Read every value below as a machine-learned estimate of what the stated method would give, not as a calculation or measurement. Some random noise has been added.

The ML-HSE06 result for the defect-pair binding energy of a pair of adjacent defects in ZrSiO4 (I41/amd) comprising a single Re atom replacing Si and the Cr_Zr substitutional defect (remark: all defects neutral) is 2.2 eV.
Property: defect binding energy (pair and separate parts all uncharged, positive means bound); system: a defect pair in zinc-blende ZnTe with a single Ru atom replacing Zn next to the Cl-on-Te substitution; ML-HSE06 value: about 0.4 eV.
ML-HSE06 | the Na interstitial as a nearest neighbour of an interstitial Cr atom in cuprite Cu2O | neutral binding energy (referenced to the two isolated neutral defects, positive if pairing is favoured) | 2.0 eV
The ML-HSE06 value of the defect binding energy (pair and separate parts all uncharged, positive means bound) for the vanadium interstitial and the Ru_i defect side by side in TiO2 (I41/amd) is 0.9 eV.
The ML-HSE06 functional places the defect binding energy (pair and separate parts all uncharged, positive means bound) for interstitial Hf adjacent to substitutional W on the Ga site in zinc-blende GaSb at 1.36 eV.
